Learned estimates of DFT results for known or invented materials:

According to ML-r2SCAN, Mg2Zn3As2O2 (#139) (remark: without LO-TO splitting) has a highest zone-center phonon of 472 cm-1.
According to ML-r²SCAN+U, with HSE06's ε∞, lanthanum zinc oxide (La2ZnO4) (#64) has a static dielectric constant of 42.1.